Estimated by a model fitted to DFT

Formula  Symmetry  System  Method  Result
alpha-quartz SiO2  -  Be replacing a Si atom paired with an O atom at an interstitial site  ML-estimated HSE06  fixed-charge binding energy (q = -4) -2.61 eV
rutile GeO2  -  Cu interstitial in the first coordination shell of Si on the Ge sublattice  ML-HSE06  binding energy (positive if they attract) (Si_Ge(0) + Cu_i(0) → Si_Ge–Cu_i(0)) 0.2 eV
HfZrO4  Pc  Be_Zr-Fe_i complex, an ordered alloy  ML-predicted HSE06  equilibrium binding energy at the conduction band's bottom 0.36 eV
fluorite CaF2  -  nearest-neighbor pair of a N_i interstitial and a titanium atom occupying a calcium site  ML-estimated HSE06  fixed-charge binding energy (q = +4) -1.05 eV
β-Ga2O3  -  one Se atom in place of a host O atom as a nearest neighbour of a single O interstitial  surrogate HSE06  complex binding energy, Se_O(+3) + O_i(+1) → Se_O–O_i(+4) 1.31 eV
bulk 2H-WS2  -  Nb on W's site next to Zn on W's site  ML-estimated HSE06  binding energy (Fermi level at the conduction band's bottom) -1.45 eV
anatase TiO2  I41/amd  nearest-neighbor pair of a La_Ti substitution and a Ge_Ti substitution  estimated HSE06  binding energy for all-neutral constituents 0.22 eV
zinc-blende GaP  -  nearest-neighbour configuration of one Nb atom in place of a host Ga atom and C on the P sublattice  estimated HSE06  reaction energy gain for C_P(-1) + Nb_Ga(+1) → C_P–Nb_Ga(0) 0.52 eV
wurtzite GaN  -  nearest-neighbor pair of Nb at a Ga site and Be on the Ga site  surrogate HSE06  reaction energy gain for Be_Ga(-1) + Nb_Ga(0) → Be_Ga–Nb_Ga(-1) 0.17 eV
cubic GaAs  -  Ca in place of one Ga atom paired with Cu substituting for Ga  ML-estimated HSE06  binding energy (positive if they attract) (Fermi level at the conduction band's bottom) -0.52 eV
4H-SiC  P63mc  complex of Ge replacing a Si atom and interstitial Li  ML-estimated HSE06  fixed-charge binding energy for Ge_Si(0) + Li_i(+1) → Ge_Si–Li_i(+1) 0.12 eV
rock-salt MgO  -  Zr on the Mg sublattice immediately neighbouring interstitial Mn  ML-estimated HSE06  pair binding energy for a Fermi level at the conduction band's bottom 0.94 eV
diamond (C)  -  B substituting for C next to In substituting for C  estimated HSE06  binding energy evaluated at the conduction band's bottom -2.6 eV
diamond cubic Si  Fd-3m  1NN complex of the Ag_Si substitutional defect with K occupying one Si site  ML-estimated HSE06  neutral complex dissociation energy 2.49 eV
zinc-blende InP  -  extra, interstitial Na atom beside O at a P site  ML-HSE06  binding energy of the 0 complex 0.55 eV
tetragonal stannous oxide  -  defect pair of C in an interstitial position and vanadium in an interstitial position  ML-estimated HSE06 hybrid DFT  pairing energy (C(i)^0 + vanadium(i)^+1 → (C(i)-vanadium(i))^+1, > 0 is attractive) 1.22 eV